Approximate values: calculated results with some random noise added.

Result for migration of the S_O–V_O pair in θ-alumina (q = +2), approximate r2SCAN meta-GGA level, top of the highest hop in which the guest moves: 1.32 eV.
Question: For migration of the C_O–V_O pair in rock-salt magnesium oxide (q = -2), what is the top of the highest hop in which the guest moves in approximate r2SCAN meta-GGA? Answer: 4.2 eV.
The value we adopt for the approximate r2SCAN meta-GGA top of the highest hop in which the guest moves of migration of the Ga_Al–V_Al pair in wurtzite aluminum nitride (q = -3) is about 2.13 eV.
For migration of the S_P–V_P pair in zinc-blende indium phosphide (q = 0), the top of the highest hop in which the guest moves expected from approximate r2SCAN meta-GGA is 1.1 eV.
Note on Cr migration by the vacancy mechanism in Cu (Fm-3m, fcc, on Cu's site, paired with a vacancy of Cu): top of the highest hop in which the guest moves with approximate r2SCAN meta-GGA is 0.61 eV.
The top of the highest hop in which the guest moves that approximate HSE06 hybrid DFT assigns to migration of the N_Si–V_Si pair in 4H-silicon carbide (q = +1) (remark: In r2SCAN a form with the empty site further from the guest, or the host further rearranged, lies up to 0.9 eV below the lowest compact form; In r2SCAN the search met a form with two or more host atoms on other elements' sites, 7.3 eV under the path's top; The program warned of excitonic_instability at the lowest form or on the highest hop, so an electronic state may not be the lowest; At the highest saddle the closed shell isn't the lowest electronic state) is about 7.2 eV.
For migration of the W_Ni–V_Ni pair in fcc nickel, the top of the highest hop in which the guest moves expected from approximate r2SCAN meta-GGA is about 1.23 eV.
Entry for migration of the Mg_Sn–V_Sn pair in rutile tin dioxide (q = -6) (remark: r2SCAN's barrier changed by -0.51 eV from the smaller supercell to the larger, so it may not be converged in the cell's size; The guest and the vacancy have formal charges of one sign, so they may repel, and be kept together only by the definition; In r2SCAN a form with the empty site further from the guest, or the host further rearranged, lies up to 1.0 eV below the lowest compact form; In r2SCAN, at the lowest form, a mostly filled level lies 0.35 eV above the host's conduction edge, so with that method's gap the defect may not hold this charge there): approximate HSE06 hybrid DFT top of the highest hop in which the guest moves = about 1.52 eV.
If you need the top of the highest hop in which the guest moves for migration of the In_Ti–V_Ti pair in anatase titanium dioxide (q = -5) (remark: The guest and the vacancy have formal charges of one sign, so they may repel, and be kept together only by the definition), approximate r2SCAN meta-GGA gives 2.13 eV.
Going by approximate HSE06 hybrid DFT, the top of the highest hop in which the guest moves for migration of the Zn_Al–V_Al pair in θ-alumina (q = -4) (remark: The guest and the vacancy have formal charges of one sign, so they may repel, and be kept together only by the definition) should be 2.33 eV.
What does approximate HSE06 hybrid DFT give for the top of the highest hop in which the guest moves of B migration by the vacancy mechanism in Sc2O3 (Ia-3, bixbyite, on Sc's site, paired with a vacancy of Sc, charge -3)? about 2.06 eV.
Q: What is the approximate r2SCAN meta-GGA top of the highest hop in which the guest moves for F migration by the vacancy mechanism in BeO (P63mc, wurtzite, on O's site, paired with a vacancy of O, charge +1) (remark: At the highest saddle the closed shell isn't the lowest electronic state)? A: about 4.2 eV.
In the approximate r2SCAN meta-GGA description of W migration by the vacancy mechanism in TiSi2 (Fddd, C54, on Ti's site, paired with a vacancy of Ti) (remark: In r2SCAN the search met a form with two or more host atoms on other elements' sites, 1.3 eV under the path's top), the top of the highest hop in which the guest moves is 5.64 eV.
In the case of Si migration by the vacancy mechanism in GaSb (F-43m, zinc-blende, on Ga's site, paired with a vacancy of Ga, charge -2), the top of the highest hop in which the guest moves from approximate HSE06 hybrid DFT is about 1.84 eV.
